Estimates, from a fitted model

For each compound: ML-estimated heat conductivity [W/(m K)]; ML-estimated hardness [gigapascals]; ML-estimated volume per atom [Å³]
Sc0.08Al0.92N | 13.7 17 10.73
Fe3Sb8Rh | 3.73 5.3 20.9
NaSr2TmBi4O10 | 0.88 3.9 16.36
CrFeCu | 23.9 2.6 12.26
Ca1.008Ba0.059Mg0.925Fe0.005Mn0.003C2O6 | 4.90 3.8 10.82
K9Ga5CuO13 (potassium gallium copper oxide) | 2.28 3.7 16.80
Hf6RuSb2 (hafnium ruthenium antimonide) | 10.8 6.5 20.9
AgPrS2 | 1.02 1.5 22.4
Zn0.16Mg0.84Se | 2.75 1.7 23.6
HoBiRu | 5.3 3.5 22.4
ScNiAs (scandium nickel arsenide) (F-43m, No. 216) | 7.0 7.9 15.94
EuS2 (I4/mcm) | 2.52 3.2 21.6
Hf2SnO6 (hafnium tin oxide) | 13.8 11 11.83
SrGd2PtO5 | 1.94 6.8 13.82
Dy3Al5O12 (dysprosium aluminum oxide) | 9.2 15 10.84
KNaO (potassium sodium oxide) | 2.67 1.5 17.13
AgRbI2 (silver rubidium iodide) | 0.329 0.28 39.1
Mn7Bi4Se13 | 1.06 1.4 24.4
CsSe | 0.69 0.63 43.9
Ge6In2Yb5 | 9.6 3.3 22.2
BaB6O10 | 3.88 9 10.86
Tl3CuS2 | 0.55 0.52 24.8
BaAgBrO | 1.29 1.4 25.2
Rb6Ho21Se34Cl | 1.33 2.4 29.1